Rough figures, taken from calculations and perturbed at random

monoclinic HfO2, La on Hf's site next to Nb on Hf's site; approximate HSE06; binding energy (positive if they attract) (La_Hf(0) + Nb_Hf(+1) → La_Hf–Nb_Hf(+1)) 0.61 eV